Calculated results with some random noise added

crystal, case, method, remark, result
polar orthorhombic HfO2, substitutional Al on the Hf sublattice paired with a N_O substitution, approximate HSE06, Al_Hf–N_O(+4) has rearranged away from the named sites; the host may rearrange around Al_Hf(+1); the host may rearrange around N_O(+7); N_O(+7) may not be converged, binding energy when E_F lies at the host's own trapped hole's level 1.63 eV
4H-SiC, B_C substitutional defect in the first coordination shell of P occupying one C site, approximate HSE06, -, binding energy (Fermi level at mid-gap) 0.44 eV